Estimates for ideal, clean interfaces

At the estimated r2SCAN+rVV10 level, a film of ZrB12(100) [Fm-3m] on SiO2(100) [I-42d] (remark: this method failed a lab check: work of separation) shows an ideal work of separation (W_sep) of 2 J/m².

According to estimated r2SCAN+rVV10, a film of Ag(111) [Fm-3m] on CuAu3(110) [Pm-3m] has an ideal work of separation (W_sep) of 2.2 J/m².

According to estimated r2SCAN+rVV10, Fm-3m Au(111) on Fddd InOF(100) (remark: this method failed a lab check: work of separation) has an ideal work of separation (W_sep) of 0.9 J/m².

According to estimated r2SCAN+rVV10, Fm-3m CoSi2(110) on R-3m Sb2Te2Se(0001) (remark: this method failed a lab check: work of separation) has an ideal work of separation (W_sep) of 0.8 J/m².

According to estimated r2SCAN+rVV10, a film of TbHg(111) [Pm-3m] on Li3As(0001) [P63/mmc] (remark: this method failed a lab check: work of separation) has an ideal work of separation (W_sep) of 1.3 J/m².

At the estimated r2SCAN+rVV10 level, a film of SiO2(01-11) [P3221] on RbAu(110) [Pm-3m] shows an ideal work of separation (W_sep) of 1.2 J/m².

At the estimated r2SCAN+rVV10 level, a film of WSe2(0001) [P63/mmc] on Sr2NBr(10-14) [R-3m] shows an ideal work of separation (W_sep) of 0.5 J/m².

According to estimated r2SCAN+rVV10, R-3m RbLaO2(0001) on P63/m Sr3GaN3(0001) has an ideal work of separation (W_sep) of 0.3 J/m².

At the estimated r2SCAN+rVV10 level, a film of FeCo(110) [Pm-3m] on LiPd(10-10) [P-6m2] shows an ideal work of separation (W_sep) of 3.8 J/m².

At the estimated r2SCAN+rVV10 level, a film of Ti3SiC2(0001) [P63/mmc] on ZrO2(110) [Pca21] (remark: this method failed a lab check: work of separation) shows an ideal work of separation (W_sep) of 2.8 J/m².

At the estimated r2SCAN+rVV10 level, Pnma Co2Si(100) on P6/mmm YSi2(10-11) shows an ideal work of separation (W_sep) of 3.9 J/m².

At the estimated r2SCAN+rVV10 level, Pm-3m Ni3Si(100) on Fm-3m Co2FeAl(100) shows an ideal work of separation (W_sep) of 4.4 J/m².

According to estimated r2SCAN+rVV10, a film of ZrN(100) [Fm-3m] on TiAl(001) [P4/mmm] has an ideal work of separation (W_sep) of 3.1 J/m².

According to estimated r2SCAN+rVV10, a TiAl(101)/molybdenum disilicide-structured WSi2(110) stack (remark: this method has passed no lab check, and failed one on pairs that react) has a separation work of 3.7 J/m².

According to estimated r2SCAN+rVV10, a film of TaB2(0001) [P6/mmm] on ZnAs2(010) [P21/c] (remark: this method failed a lab check: work of separation) has an ideal work of separation (W_sep) of 2.8 J/m².

According to estimated r2SCAN+rVV10, a film of Ti5Si4(001) [P41212] on FeRh(100) [Pm-3m] has an ideal work of separation (W_sep) of 4.3 J/m².